Properties predicted by machine learning for possibly hypothetical materials (not simulated directly):

Within ML-r2SCAN+rVV10, Pd(111) on top of ZrN(001) (rock salt type) (remark: this method failed a lab check) is found to have a work of separation of 3.58 J/m². Na(110) on top of ZrO2(110) (polar orthorhombic hafnia structure) was studied in ML-r2SCAN+rVV10 (remark: this method failed a lab check), where its work of separation equals 0.97 J/m². Tl(0001) on top of Al-ended LiAlO2(101) (γ-LiAlO2 type) was studied in ML-r2SCAN+rVV10 (remark: this method failed a lab check), where its work of separation equals 0.66 J/m². Within ML-r2SCAN+rVV10, Ni(001) on ZrC(110) (rock salt structure) (remark: this method failed a lab check) is found to have a work of separation of 4.45 J/m². Zr(0001) on TiC(110) (rock salt structure) was studied in ML-r2SCAN+rVV10 (remark: this method failed a lab check), where its work of separation equals 5.24 J/m². Within ML-r2SCAN+rVV10, Co(0001) on top of ZrSi(210) (FeB type) (remark: this method failed a lab check) is found to have a work of separation of 3.51 J/m². Within ML-r2SCAN+rVV10, Na(110) on CuAlO2(01−12) (delafossite structure) (remark: this method failed a lab check) is found to have a work of separation of 0.70 J/m². Within ML-r2SCAN+rVV10, Ni(111) on top of OsB2(210) (ruthenium diboride type) (remark: this method failed a lab check) is found to have a work of separation of 3.84 J/m². Within ML-r2SCAN+rVV10, CuZn(110) on top of C(001) (diamond structure) (remark: this method failed a lab check) is found to have a work of separation of 2.94 J/m². Within ML-r2SCAN+rVV10, Co(0001) on NaTaO3(001) (orthorhombic perovskite structure) (remark: this method failed a lab check) is found to have a work of separation of 1.19 J/m². V(110) on Co-ended CoSi(111) (FeSi structure) was studied in ML-r2SCAN+rVV10 (remark: this method failed a lab check), where its work of separation equals 4.77 J/m². Ni(001) on top of CaWO4(112) (scheelite type) was studied in ML-r2SCAN+rVV10 (remark: this method failed a lab check), where its work of separation equals 1.05 J/m². Na(110) on WO3(001) (monoclinic tungsten trioxide structure) was studied in ML-r2SCAN+rVV10 (remark: this method failed a lab check), where its work of separation equals 1.91 J/m². Within ML-r2SCAN+rVV10, Pt3Sn(111) on top of Si2N2O(010) (sinoite type) (remark: this method failed a lab check) is found to have a work of separation of 2.04 J/m². Within ML-r2SCAN+rVV10, Cu(001) on top of Sr-ended SrMoO3(001) (cubic perovskite type) (remark: this method failed a lab check) is found to have a work of separation of 1.20 J/m². Within ML-r2SCAN+rVV10, Ni(001) on top of B-ended MgB2(0001) (aluminium diboride type) (remark: this method failed a lab check) is found to have a work of separation of 5.63 J/m². TiN(001) on Sr-ended SrMoO3(001) (cubic perovskite structure) was studied in ML-r2SCAN+rVV10 (remark: this method failed a lab check), where its work of separation equals 0.92 J/m². Ru(0001) on top of W-ended W2B(001) (CuAl2 type) was studied in ML-r2SCAN+rVV10 (remark: this method failed a lab check), where its work of separation equals 6.14 J/m². Within ML-r2SCAN+rVV10, Cu3Au(111) on top of YVO4(100) (zircon type) (remark: this method failed a lab check) is found to have a work of separation of 0.67 J/m². Within ML-r2SCAN+rVV10, Au(001) on SnO2(101) (rutile structure) (remark: this method failed a lab check) is found to have a work of separation of 1.22 J/m². Within ML-r2SCAN+rVV10, Cu(111) on top of MoSi-ended Mo5Si3(110) (W5Si3 type) (remark: this method failed a lab check) is found to have a work of separation of 3.62 J/m². Pt(111) on top of Li2SiO3(100) (lithium metasilicate type) was studied in ML-r2SCAN+rVV10 (remark: this method failed a lab check), where its work of separation equals 0.61 J/m². Os(0001) on top of WB(112) (α-MoB type) was studied in ML-r2SCAN+rVV10 (remark: this method failed a lab check), where its work of separation equals 5.07 J/m². Y(0001) on top of MgAl2O4(001) (spinel type) was studied in ML-r2SCAN+rVV10 (remark: this method failed a lab check), where its work of separation equals 1.16 J/m².